Predictions of a model fitted to DFT for materials that may not exist (not calculations)

ML-r2SCAN+U shifted to the HSE06 gap gives K1 Mo1 O8 S2 (space group Cmce, #64) a predicted onset above band gap of 0.203 eV. ML-r2SCAN, against HSE06's band edges gives Mg_{Hf} in potassium hafnium oxide K4HfO4 (space group P-1, #2) a defect's deepest level, from the nearer band edge of 2.12 eV. ML-r²SCAN gives B3 Br1 O9 Sr5 (space group C2221, #20) a largest longitudinal g of 57 mV m/N. ML-r2SCAN+rVV10 predicts that V_{Ga}× in gallium niobium telluride Ga2NbTe4 (space group I-42m, #121) has a change of the net moment by a vacancy of -0.158 μB. ML-r²SCAN gives ScHf2Mn (space group I4/mmm) a resistivity times mean free path of 21.3 ×10⁻¹⁶ Ω m². ML-r2SCAN + SOC gives the silver gold neptunium oxide Ag2AuNpO6 (space group C2/m, #12) a conduction spin splitting of 0.0 meV. ML-r²SCAN gives Ti6NbPt intermetallic (space group I4/mmm, #139) a colour CIELAB (L*) of 80.2. ML-r2SCAN+rVV10 predicts that Cl1 I5 V2 (space group Pmmn, #59) has a magnetisation of 0.166 T.